Estimates for ideal, clean interfaces

[surrogate r2SCAN+rVV10] Im-3m Li(100) on P63/mmc Co(0001): work of separation = 2.2 J/m²